Values estimated by a neural network for known or invented materials:

Formula	Space group	Case	Theory	Remark	Acceptor ionization energy (0/-) [eV]
tetragonal Sr2CaBN3	P4/mmm	Ag_B defect	ML-r²SCAN with HSE06 band edges	further charges may be stable	0.62
SrMg3TiN4	I41/a	Li on Sr's site	ML-HSE06	further charges may be stable	0.32
orthorhombic K2CuCo2(SH)S3	Aem2	V_K defect	ML-r²SCAN+rVV10 with HSE06 band edges	further charges may be stable	0.53
monoclinic Sc2ZnSe4	C2/m	Zn_Se defect	ML-r²SCAN+rVV10 with HSE06 band edges	further charges may be stable	1.64